Estimates for ideal, clean interfaces

cubic RhSi(110) on body-centered cubic Ta(110) was studied in ML-r2SCAN+rVV10, where its work of separation equals 4.35 J m-2. hexagonal Ti(101̄0) on cubic ZrRh₃(100) was studied in ML-r2SCAN+rVV10, where its work of separation equals 5.67 J m-2. hexagonal AlN(112̄0) on SiC(110) (F4̄3m) was studied in ML-r2SCAN+rVV10, where its work of separation equals 2.96 J m-2. Within ML-r2SCAN+rVV10, layered perovskite Ca₃Ti₂O₇(110) on cubic ZnSe(110) is found to have a work of separation of 0.64 J m-2. rhombohedral HgIn(011̄2) on rhombohedral NaHF₂(112̄0) was studied in ML-r2SCAN+rVV10 (remark: this method failed a lab check: work of separation), where its work of separation equals 0.32 J m-2. Within ML-r2SCAN+rVV10, P6/mmm SrAg5(0001) on Pm-3m YB6(111) is found to have a work of separation of 1.56 J m-2. Fd-3m Ge(111) on Fm-3m Na2O(110) was studied in ML-r2SCAN+rVV10, where its work of separation equals 1.17 J m-2. orthorhombic K₂Se₃(110) on rhombohedral SbI₃(0001) was studied in ML-r2SCAN+rVV10, where its work of separation equals 0.23 J m-2. Within ML-r2SCAN+rVV10, a Zr(0001) coating on YAlO₃(010) (orthorhombic perovskite structure) (remark: this method failed a lab check: a work of adhesion's change between two substrates) is found to have a work of separation of 3.09 J m-2. Within ML-r2SCAN+rVV10, R-3m KYS2(0001) on Fm-3m LiI(100) is found to have a work of separation of 0.18 J m-2. fcc Cu(100) on Pu2C3-type Y₂C₃(100) was studied in ML-r2SCAN+rVV10, where its work of separation equals 2.08 J m-2. I41/a SrMoO4(001) on R-3m NaInS2(10-14) was studied in ML-r2SCAN+rVV10, where its work of separation equals 0.68 J m-2. ReO3-type ScF₃(110) on rhombohedral NaInS₂(101̄4) was studied in ML-r2SCAN+rVV10, where its work of separation equals 0.46 J m-2. Within ML-r2SCAN+rVV10, tetragonal CoPt(101) on H-phase Ti₂AlN(101̄0) is found to have a work of separation of 2.74 J m-2. a Mg(0001) coating on Ta-terminated Ta₂B(001) (CuAl2 structure) was studied in ML-r2SCAN+rVV10 (remark: this method has passed no lab check, and failed one on pairs that react), where its work of separation equals 2.44 J m-2. tetragonal WSi₂(001) on hexagonal WS₂(0001) was studied in ML-r2SCAN+rVV10 (remark: this method failed a lab check: work of separation), where its work of separation equals 0.47 J m-2. tetragonal TaRu(111) on hexagonal SrAgP(0001) was studied in ML-r2SCAN+rVV10 (remark: this method failed a lab check: work of separation), where its work of separation equals 3.41 J m-2. Within ML-r2SCAN+rVV10, hexagonal Sm(0001) on Fe2P-type Pd₂Si(112̄1) is found to have a work of separation of 3.01 J m-2. Within ML-r2SCAN+rVV10, Pnma CaSnO3(001) on P63/mmc BaNiO3(11-20) is found to have a work of separation of 1.04 J m-2. Within ML-r2SCAN+rVV10, P63/mmc AuSn(10-10) on I4/mcm SrS2(112) (remark: this method failed a lab check: work of separation) is found to have a work of separation of 0.8 J m-2. Pnma Ir3Si4(100) on R-3m Ca2PI(0001) was studied in ML-r2SCAN+rVV10 (remark: this method failed a lab check: work of separation), where its work of separation equals 0.36 J m-2. Within ML-r2SCAN+rVV10, P63/mmc Ti(10-10) on F-43m ErAuSn(110) (remark: this method failed a lab check: work of separation) is found to have a work of separation of 3.15 J m-2. Within ML-r2SCAN+rVV10, B2 PrCd(100) on hexagonal TaB₂(0001) is found to have a work of separation of 3.77 J m-2. rhombohedral Sb₂TeSe₂(0001) on cubic ZnSe(111)A was studied in ML-r2SCAN+rVV10, where its work of separation equals 0.32 J m-2.